Surrogate-model predictions

| Compound | Functional | Remark | Result |
|---|---|---|---|
| Ce(001) on OsO2(110) (rutile structure) | ML-estimated r2SCAN+rVV10 | this method has passed no lab check, and failed one on pairs that react | ideal work of separation (W$_{sep}$) 5.34 J/m^2 |
| orthorhombic Ni$_{2}$Ge(100) with a rhombohedral Y$_{2}$C(0001) overlayer | ML-estimated r2SCAN+rVV10 | - | separation work 2.99 J/m^2 |
| orthorhombic Bi$_{2}$O$_{2}$S(110) with a cubic Nb$_{3}$Sn(111) overlayer | ML-estimated r2SCAN+rVV10 | this method failed a lab check: work of separation | separation work 2.76 J/m^2 |
| P6/mmm ZrB2(10-11) on P-31c Ti6O(0001) | ML-estimated r2SCAN+rVV10 | - | separation work 4.49 J/m^2 |
| trigonal BaZnO$_{2}$(10$\bar{1}$0) with a tetragonal Ba$_{2}$ZrO$_{4}$(110) overlayer | ML-estimated r2SCAN+rVV10 | - | separation work 1.32 J/m^2 |
| cubic ZnS(111)B with an orthorhombic SnS(100) overlayer | ML-estimated r2SCAN+rVV10 | - | separation work 0.48 J/m^2 |
| cubic HoS(100) with a hexagonal Mg(0001) overlayer | ML-estimated r2SCAN+rVV10 | - | separation work 0.92 J/m^2 |
| cubic Pb(110) with a tetragonal Mo$_{5}$Si$_{3}$(110) overlayer | ML-estimated r2SCAN+rVV10 | - | separation work 2.06 J/m^2 |
| tetragonal BaNb$_{4}$O$_{6}$(001) with an orthorhombic Nb$_{2}$C(201) overlayer | ML-estimated r2SCAN+rVV10 | - | separation work 2.67 J/m^2 |
| W(100) (Im$\bar{3}$m) with a cubic V(100) overlayer | ML-estimated r2SCAN+rVV10 | - | separation work 5.82 J/m^2 |
| orthorhombic MgNb$_{2}$O$_{6}$(100) with a cubic Cu(110) overlayer | ML-estimated r2SCAN+rVV10 | this method failed a lab check: work of separation | separation work 1.24 J/m^2 |
| P63/mmc Hf2S(10-12) on I4/mcm Hf2Si(001) | ML-estimated r2SCAN+rVV10 | - | separation work 3.38 J/m^2 |
| Cr(110) on LaInO3(010) (orthorhombic perovskite structure) | ML-estimated r2SCAN+rVV10 | this method failed a lab check: a work of adhesion's change between two substrates | ideal work of separation (W$_{sep}$) 3.03 J/m^2 |
| I4/mcm Ni2B(211) on Cmcm YSi(001) | ML-estimated r2SCAN+rVV10 | - | separation work 3.05 J/m^2 |
| tetragonal Ta$_{2}$Se(001) with a tetragonal YSi$_{2}$(103) overlayer | ML-estimated r2SCAN+rVV10 | - | separation work 0.47 J/m^2 |
| Pt(111) on top of NiGe(210) | ML-estimated r2SCAN+rVV10 | this method has passed no lab check, and failed one on pairs that react | ideal work of separation (W$_{sep}$) 3.38 J/m^2 |
| Bi(0001) on BeO(10−10) (wurtzite structure) | ML-estimated r2SCAN+rVV10 | this method failed a lab check: a work of adhesion's change between two substrates | ideal work of separation (W$_{sep}$) 0.28 J/m^2 |
| cubic TiNiSn(100) with a cubic RbF(100) overlayer | ML-estimated r2SCAN+rVV10 | - | separation work 0.55 J/m^2 |
| rhombohedral PtTe(0001) with a hexagonal TaB$_{2}$(0001) overlayer | ML-estimated r2SCAN+rVV10 | - | separation work 2.31 J/m^2 |
| cubic PdAs$_{2}$(110) with a hexagonal HfB$_{2}$(10$\bar{1}$1) overlayer | ML-estimated r2SCAN+rVV10 | - | separation work 2.44 J/m^2 |
| monoclinic NbSb$_{2}$(10$\bar{1}$) with a hexagonal ZrB$_{2}$(10$\bar{1}$1) overlayer | ML-estimated r2SCAN+rVV10 | - | separation work 1.82 J/m^2 |
| TaN(11$\bar{2}$0) (P$\bar{6}$m2) with a tetragonal Sn(100) overlayer | ML-estimated r2SCAN+rVV10 | - | separation work 2.5 J/m^2 |
| P4/mbm V3B2(201) on Pnma NdScO3(100) | ML-estimated r2SCAN+rVV10 | this method failed a lab check: work of separation | separation work 2.71 J/m^2 |
| rhombohedral Bi(01$\bar{1}$2) with a cubic Co$_{2}$MnSi(110) overlayer | ML-estimated r2SCAN+rVV10 | - | separation work 1.75 J/m^2 |